Values estimated by a neural network for known or invented materials (not simulated directly):

Q: What does ML-r2SCAN give for the YAg2Ga (0001) surface (P63/mmc)?
A: The surface energy γ is 1.22 J m⁻².

Task: estimate the ML-PBEsol result for the (0001) surface of FeInSn2O6 (R3).
Answer: surface energy γ 0.37 J m⁻²

Task: estimate the ML-r2SCAN result for the Sc4CaS2 (112) surface (Cmcm).
Answer: surface energy γ 0.96 J m⁻²

Task: estimate the ML-r2SCAN+U result for the FeSbO4 (001) surface (P21/c).
Answer: surface energy γ 1.31 J m⁻²

Task: estimate the ML-r2SCAN result for the GeIrO3 (011) surface (Pmma).
Answer: surface energy γ 0.67 J m⁻²

Task: estimate the ML-r2SCAN result for the Y2CaTiO6 (010) surface (P21/c).
Answer: surface energy γ 1.18 J m⁻²

Q: What does ML-r2SCAN give for the Ca2VSbO6 (010) surface (Cmc21)?
A: The surface energy γ is 0.60 J m⁻².

Task: estimate the ML-RPBE result for the (211) surface of Pd16S7 (I-43m).
Answer: surface energy γ 0.74 J m⁻²

Task: estimate the ML-r2SCAN result for the (210) surface of Nb3Au (Pm-3n).
Answer: surface energy γ 2.35 J m⁻²

Q: What does ML-r2SCAN give for the KAs3O8 (0001) surface (P-3)?
A: The surface energy γ is 0.24 J m⁻².

Q: What does ML-r2SCAN give for the (013) surface of ZnAu2 (Immm)?
A: The surface energy γ is 0.87 J m⁻².

Q: What does ML-r2SCAN give for the MgIn2SiAs4 (110) surface (Cm)?
A: The surface energy γ is 0.61 J m⁻².